Crystal, Space group, Functional, Remark, Result
"SiGe(110) (F-43m)/NaScO2(10-14) (R-3m) heterointerface, lattice match 2", -, ML-r2SCAN+rVV10 with HSE06 band edges, -, valence-band edge of SiGe above that of NaScO2 3.05 eV
iridium(001)–sodium fluoride (110) interface, -, ML-r2SCAN+rVV10 with HSE06 band edges, -, n-type barrier height 3.98 eV
AlV7, "P4/mmm, tetragonal", ML-r2SCAN, -, modulus of elasticity in shear 54 GPa
"a-HfO2-SiO2-BaO-Al2O3 (23.8 mol% SiO2, 22.8 mol% BaO and 3.6 mol% Al2O3, balance HfO2)", -, ML-r2SCAN with HSE06's shift, a learned potential made the glass; this method failed a lab check, estimated optical band gap (Tauc) 5.78 eV